Estimates for ideal, clean interfaces

According to ML-predicted r²SCAN+rVV10, Im-3m Fe(110) on P63mc MoN(10-11) has an ideal work of separation of 3.8 J m⁻².